Surrogate-model predictions (not first-principles results).

At the ML-DFT (r2SCAN) level, the interface between Nb$_{2}$AlC and InAlAs$_{2}$(001) shows a γ$_{int}$ of 0.60 J m⁻².
According to ML-DFT (r2SCAN), Nb3Ga2 on Si(111), with segregated Ca has a γ$_{int}$ of 0.58 J m⁻².
At the ML-DFT (r2SCAN) level, ErSi on N-terminated diamond(001) shows a γ$_{int}$ of 1.81 J m⁻².
At the ML-DFT (r2SCAN) level, the interface between Ni$_{2}$Ga$_{3}$ and AlGaN$_{2}$(0001) shows a γ$_{int}$ of 1.71 J m⁻².
According to ML-DFT (r2SCAN), the interface between Mg$_{2}$Y and gallium phosphide (100) has a γ$_{int}$ of -1.09 J m⁻².
According to ML-DFT (r2SCAN), Ni3Si on ZnSe(001) has a γ$_{int}$ of 1.52 J m⁻².
According to ML-DFT (r2SCAN), Ti2AlN on diamond(111) has a γ$_{int}$ of 1.00 J m⁻².
According to ML-DFT (r2SCAN), the interface between PdGa and α-Ga$_{2}$O$_{3}$(0001) has a γ$_{int}$ of 1.47 J m⁻².
At the ML-DFT (r2SCAN) level, Ti4P3 on AlN(000-1) shows a γ$_{int}$ of 2.22 J m⁻².
According to ML-DFT (r2SCAN), the interface between holmium and Ga$_{2}$AsP(001) has a γ$_{int}$ of -3.61 J m⁻².
At the ML-DFT (r2SCAN) level, the interface between PtGa$_{2}$ and gallium nitride (0001) shows a γ$_{int}$ of 1.53 J m⁻².
At the ML-DFT (r2SCAN) level, the interface between CaAl$_{2}$ and zinc oxide (000$\bar{1}$) shows a γ$_{int}$ of -5.15 J m⁻².
According to ML-DFT (r2SCAN), the interface between AuZn and diamond(110) has a γ$_{int}$ of 4.31 J m⁻².
According to ML-DFT (r2SCAN), the interface between rhenium and gallium arsenide (110) has a γ$_{int}$ of 1.56 J m⁻².
According to ML-DFT (r2SCAN), Nb3Ga2 on InP(001) has a γ$_{int}$ of 0.23 J m⁻².
At the ML-DFT (r2SCAN) level, the interface between cobalt monosilicide and AlGaAs$_{2}$(110) shows a γ$_{int}$ of 1.82 J m⁻².